Estimates from a network trained on simulations for possibly hypothetical materials:

crystal; method; valence band lineup (NaF measured from ZnGeN2) [eV]
NaF(100) [Fm-3m]/ZnGeN2(010) [Pna21] heterojunction; ML-r2SCAN+rVV10 with HSE06 band edges; -4.02